Estimates for ideal, clean interfaces

## trigonal ZrTe$_2$ (0001) covered by ε-Ni$_3$N (0001)
ML-estimated r2SCAN+rVV10 results
W$_{sep}$: 1.54 J m⁻²

## hexagonal Nd$_2$O$_3$ (0001) covered by wolframite-type ZnWO$_4$ (110)
ML-estimated r2SCAN+rVV10 results
W$_{sep}$: 1.55 J m⁻²

## β-Mg$_2$Si (111) covered by cubic BN (111)A
ML-estimated r2SCAN+rVV10 results
W$_{sep}$: 1.64 J m⁻²

## hexagonal AlB$_2$ (10$\bar{1}$1) covered by orthorhombic Y$_3$Ge$_4$ (001)
ML-estimated r2SCAN+rVV10 results
W$_{sep}$: 1.76 J m⁻²

## P4132 Ta3Al2C(100) on Im-3m Fe(100)
ML-estimated r2SCAN+rVV10 results
W$_{sep}$: 3.91 J m⁻²

## TiN (001) coating on NbB (111) (CrB type)
ML-estimated r2SCAN+rVV10 results
remark: this method has passed no lab check, and failed one on pairs that react
W$_{sep}$: 2.48 J m⁻²

## Ca (111) coating on Ca-terminated CaSnO$_3$ (010) (orthorhombic perovskite type)
ML-estimated r2SCAN+rVV10 results
remark: this method failed a lab check: a work of adhesion's change between two substrates
W$_{sep}$: 1.29 J m⁻²

## Fm-3m YP(100) on Fd-3m LaRu2(111)
ML-estimated r2SCAN+rVV10 results
W$_{sep}$: 1.6 J m⁻²

## rhombohedral Al$_2$O$_3$ (11$\bar{2}$3) covered by cubic ScPd$_3$ (111)
ML-estimated r2SCAN+rVV10 results
remark: this method failed a lab check: work of separation
W$_{sep}$: 2.16 J m⁻²

## Fd-3m LuRh2(110) on Fm-3m CeO2(110)
ML-estimated r2SCAN+rVV10 results
remark: this method failed a lab check: work of separation
W$_{sep}$: 2.37 J m⁻²

## orthorhombic YGe (001) covered by cubic Pd$_3$Sn (100)
ML-estimated r2SCAN+rVV10 results
W$_{sep}$: 3.13 J m⁻²

## Pmmn CuTe(001) on R-3m KTbS2(10-11)
ML-estimated r2SCAN+rVV10 results
remark: this method failed a lab check: work of separation
W$_{sep}$: 0.2 J m⁻²

## monoclinic ZnV$_2$O$_6$ (001) covered by hexagonal Cd (0001)
ML-estimated r2SCAN+rVV10 results
remark: this method failed a lab check: work of separation
W$_{sep}$: 0.39 J m⁻²

## Pnma CoB(110) on Fm-3m Co2MnSn(100)
ML-estimated r2SCAN+rVV10 results
W$_{sep}$: 4.7 J m⁻²

## cubic CaTe (100) covered by hexagonal Ti (10$\bar{1}$0)
ML-estimated r2SCAN+rVV10 results
remark: this method failed a lab check: work of separation
W$_{sep}$: 1.5 J m⁻²

## hexagonal AuSn (10$\bar{1}$0) covered by orthorhombic IrSi (101)
ML-estimated r2SCAN+rVV10 results
W$_{sep}$: 2.01 J m⁻²

## hexagonal HfB$_2$ (10$\bar{1}$1) covered by hexagonal NbN (10$\bar{1}$0)
ML-estimated r2SCAN+rVV10 results
W$_{sep}$: 3.02 J m⁻²

## rhombohedral SrSn$_2$As$_2$ (0001) covered by hexagonal Pt$_2$Si$_3$ (0001)
ML-estimated r2SCAN+rVV10 results
W$_{sep}$: 1.06 J m⁻²

## P-3m1 CaI2(0001) on P63mc MgTe(10-10)
ML-estimated r2SCAN+rVV10 results
W$_{sep}$: 0.18 J m⁻²

## rhombohedral B$_{13}$C$_2$ (01$\bar{1}$2) covered by CsCl-type TbMg (110)
ML-estimated r2SCAN+rVV10 results
W$_{sep}$: 3.64 J m⁻²

## hexagonal MoS$_2$ (0001) covered by tetragonal BiOBr (001)
ML-estimated r2SCAN+rVV10 results
W$_{sep}$: 0.26 J m⁻²

## λ-LaBO$_3$ (011) covered by orthorhombic Ti$_3$B$_4$ (001)
ML-estimated r2SCAN+rVV10 results
remark: this method failed a lab check: work of separation
W$_{sep}$: 1.28 J m⁻²

## monoclinic TaTe$_2$ (20$\bar{1}$) covered by C11b TaNi$_2$ (112)
ML-estimated r2SCAN+rVV10 results
W$_{sep}$: 1.68 J m⁻²

## CsCl-type ErMg (100) covered by trigonal Ni$_2$In$_3$ (10$\bar{1}$0)
ML-estimated r2SCAN+rVV10 results
W$_{sep}$: 2.87 J m⁻²